Estimates, from a fitted model

# ML-estimated C13 [GPa]; ML-estimated hardness [GPa]
Mo$_5$SnP$_2$: 162 9
YInS$_2$O: 53 3.8
Al2Se3O9: 10.6 4.4
Sr(HO)$_2$: 10.4 2.5
Mg$_{0.97}$Cr$_{0.03}$O$_2$H$_2$: 8.6 3.7
CaSr$_2$ (P6$_3$/mmc): 10.2 0.48